Estimated by a model fitted to DFT

{"compound": "monoclinic MoO2(010)/PbTe(100) interface", "method": "ML-estimated r²SCAN+rVV10", "remark": "this method failed a lab check: work of separation", "work of separation [J m-2]": 0.5}
{"compound": "P-3m1 MgI2(0001) on Pnma SrCaSi(001)", "method": "ML-estimated r²SCAN+rVV10", "work of separation [J m-2]": 0.31}
{"compound": "Nb2O5(001)/MnTe(10-12) interface", "method": "ML-estimated r²SCAN+rVV10", "work of separation [J m-2]": 0.62}
{"compound": "Pb(001) coating on MoN-terminated MoN(11−20)", "method": "ML-estimated r²SCAN+rVV10", "remark": "this method has passed no lab check, and failed one on pairs that react", "work of separation [J m-2]": 1.42}
{"compound": "I-42d CuBS2(103) on P41212 SiO2(101)", "method": "ML-estimated r²SCAN+rVV10", "work of separation [J m-2]": 2.03}
{"compound": "Ti3O(0001)/K3Sb(0001) interface", "method": "ML-estimated r²SCAN+rVV10", "remark": "this method failed a lab check: work of separation", "work of separation [J m-2]": 0.59}
{"compound": "P-62m TaN(10-10) on Cmcm NiB(110)", "method": "ML-estimated r²SCAN+rVV10", "work of separation [J m-2]": 4.19}
{"compound": "Fd-3m HfMo2(100) on Pm-3n Nb3Au(100)", "method": "ML-estimated r²SCAN+rVV10", "work of separation [J m-2]": 5.65}